Estimates, from a fitted model

ML-estimated band gap energy [electron volts]
Ca5CdIn2Se2S7: 2.84
Li0.35Cu1.65ZnSnS4: 1.54
Ba2YNb0.85Ta0.15O6: 3.83
Rb2LiP0.1V0.9O4: 3.73
AsSiSe3: 1.72
Cd0.15Ca0.85O: 5.14
Zn2Ni2O3: 1.38
Ir0.1Ru0.9Sb2: 0.34
Tl2CuGaSe3: 1.10
Cu0.08Zn0.92O: 2.98
Cu1.7Ag0.3SiS3: 2.62
Fe1.84Ga0.16O3: 2.25
Ba2Gd0.9Tb0.1InTe5: 1.36
NaYbTe2: 1.47
rubidium hexafluorotitanate (Rb2TiF6): 5.92
Zn0.92Fe0.08S: 3.16